Surrogate-model predictions

Within estimated HSE06, the hafnium-nitrogen pair (Hf_O–N_i) in hafnium(IV) oxide (HfO2) (No. 29) (remark: shallow levels aren't counted) is found to have a (+3/+5) level relative to the valence band maximum of 2.46 eV.
Within estimated HSE06, the lithium-lutetium pair (Li_Si–Lu_Si) in quartz (silicon(IV) oxide) (No. 154) is found to have an E_bind (Li_Si^{-1} + Lu_Si^{-1} ⇌ (Li_Si–Lu_Si)^{-2}, isolated defects minus complex) of 1.34 eV.
Vacancy-assisted diffusion of substitutional iron on germanium sites in rutile germanium(IV) oxide (No. 136) (4- charge state) was studied in ML-estimated r2SCAN, where its migration barrier equals 2.59 eV.
Vacancy-assisted diffusion of substitutional carbon on tellurium sites in zinc-blende cadmium(II) telluride (No. 216) (2- charge state) was studied in ML-estimated r2SCAN, where its migration barrier equals 1.84 eV.
Within estimated HSE06, the carbon-phosphorus pair (C_O–P_Hf) in hafnium zirconate (HfZrO4) (No. 7) (alloy in an ordered configuration) is found to have an E_bind (Fermi level at the host's own trapped hole's level, isolated defects minus complex) of 1.09 eV.
S on O's site next to Sn on Zn's site in InGaZnO4 (P2/m) (an ordered alloy) was studied in ML-HSE06 (remark: shallow levels aren't counted), where its (+1/+2) level's depth below the conduction band minimum equals 0.01 eV.
Y on In's site next to interstitial Be in bixbyite In2O3 (Ia-3) was studied in ML-estimated HSE06, where its E_bind (neutral pair from neutral constituents, isolated defects minus complex) equals 0.12 eV.
Within ML-predicted HSE06, the boron-oxygen pair (B_Si–O_Si) in 4H-carborundum is found to have an E_bind (B_Si^{-1} + O_Si^{+1} ⇌ (B_Si–O_Si)^{0}, isolated defects minus complex) of 0.98 eV.
Within ML-estimated HSE06, Nb on Zn's site next to interstitial Zn in wurtzite ZnO (P63mc) is found to have an E_bind (Nb_Zn^{+3} + Zn_i^{+2} ⇌ (Nb_Zn–Zn_i)^{+5}, isolated defects minus complex) of -2.25 eV.
Mg on C's site next to interstitial F in C (Fd-3m) was studied in ML-HSE06, where its E_bind (Mg_C^{0} + F_i^{-1} ⇌ (Mg_C–F_i)^{-1}, isolated defects minus complex) equals 2.72 eV.
Within estimated r2SCAN, rhenium interstitial migration in corundum aluminum(III) oxide (No. 167) (1+ charge state) is found to have a migration barrier of 3.62 eV.
Tin interstitial migration in orthorhombic yttrium(III) fluoride (No. 62) (neutral charge state) was studied in estimated r2SCAN, where its migration barrier equals 0.68 eV.
Y on B's site next to a vacancy of B in h-BN (P63/mmc) was studied in surrogate HSE06 (remark: shallow levels aren't counted), where its (-1/0) level relative to the valence band maximum equals 2.58 eV.
The phosphorus-zirconium pair (P_Ti–Zr_Ti) in anatase (titanium(IV) oxide) was studied in ML-predicted HSE06, where its E_bind (Fermi level in the middle of the gap, isolated defects minus complex) equals 0.08 eV.
The barium-hafnium pair (Ba_Zr–Hf_Zr) in baddeleyite (zirconium(IV) oxide) was studied in estimated HSE06, where its E_bind (Fermi level at the host's own trapped hole's level, isolated defects minus complex) equals -0.06 eV.
Within ML-predicted HSE06, the germanium-nickel pair (Ge_Ga–Ni_i) in beta-gallium sesquioxide is found to have an E_bind (neutral pair from neutral constituents, isolated defects minus complex) of 0.1 eV.
Ca on La's site next to Ga on La's site in rhombohedral LaAlO3 (R-3c) was studied in surrogate HSE06, where its E_bind (Ca_La^{-1} + Ga_La^{0} ⇌ (Ca_La–Ga_La)^{-1}, isolated defects minus complex) equals 0.1 eV.
Within estimated HSE06, hafnium interstitial migration in tetragonal tin(II) oxide (No. 129) (2+ charge state) is found to have a migration barrier of 1.44 eV.
Within estimated HSE06, the silver-lithium pair (Ag_Si–Li_i) in beta-trisilicon tetranitride (No. 176) is found to have an E_bind (Ag_Si^{-2} + Li_i^{+1} ⇌ (Ag_Si–Li_i)^{-1}, isolated defects minus complex) of 1.93 eV.
The nickel-oxygen pair (Ni_La–O_La) in A-type lanthanum sesquioxide was studied in ML-estimated HSE06, where its E_bind (Ni_La^{-1} + O_La^{-3} ⇌ (Ni_La–O_La)^{-4}, isolated defects minus complex) equals 0.45 eV.
The sulfur-tantalum pair (S_O–Ta_Sn) in tetragonal rutile tin(IV) oxide was studied in ML-estimated HSE06, where its E_bind (S_O^{+2} + Ta_Sn^{+1} ⇌ (S_O–Ta_Sn)^{+3}, isolated defects minus complex) equals -0.62 eV.
The carbon-vacancy pair (C_Ca–V_F) in cubic calcium difluoride was studied in surrogate HSE06, where its E_bind (C_Ca^{+3} + V_F^{+1} ⇌ (C_Ca–V_F)^{+4}, isolated defects minus complex) equals -0.51 eV.
Re on W's site next to interstitial N in 2H-WS2 (P63/mmc) was studied in estimated HSE06, where its E_bind (Re_W^{+1} + N_i^{0} ⇌ (Re_W–N_i)^{+1}, isolated defects minus complex) equals 0.29 eV.
Within ML-estimated r2SCAN, As migration by the interstitial mechanism in Cu2O (Pn-3m) (cuprite, charge +1) is found to have a migration barrier of 0.72 eV.
Tin interstitial migration in zinc-blende ZnS (No. 216) (1+ charge state) was studied in ML-r2SCAN, where its migration barrier equals 0.82 eV.
Calcium interstitial migration in zinc-blende aluminium arsenide (No. 216) (2+ charge state) was studied in ML-r2SCAN, where its migration barrier equals 1.53 eV.
S on As's site next to Ti on Ga's site in zinc-blende GaAs (F-43m) was studied in ML-predicted HSE06 (remark: shallow levels aren't counted), where its (+1/+2) level relative to the valence band maximum equals 0.12 eV.
Vacancy-assisted diffusion of substitutional hafnium on zinc sites in zinc-blende ZnTe (No. 216) (2- charge state) was studied in ML-estimated r2SCAN, where its migration barrier equals 1.55 eV.
The gallium-gallium pair (Ga_i–Ga_i) in wurtzite gallium mononitride (No. 186) was studied in ML-estimated HSE06, where its E_bind (Fermi level at the valence band maximum, isolated defects minus complex) equals -4.11 eV.
The hydrogen-nitrogen pair (H_Si–N_Si) in diamond cubic elemental silicon was studied in ML-HSE06, where its E_bind (H_Si^{-1} + N_Si^{0} ⇌ (H_Si–N_Si)^{-1}, isolated defects minus complex) equals 1.02 eV.
The carbon-niobium pair (C_O–Nb_Sc) in cubic scandium sesquioxide was studied in ML-HSE06 (remark: shallow levels aren't counted), where its (+2/+4) level relative to the valence band maximum equals 2.29 eV.
Within ML-estimated HSE06, the indium-niobium pair (In_Si–Nb_Si) in zircon-type hafnium(IV) silicate is found to have an E_bind (neutral pair from neutral constituents, isolated defects minus complex) of 4.27 eV.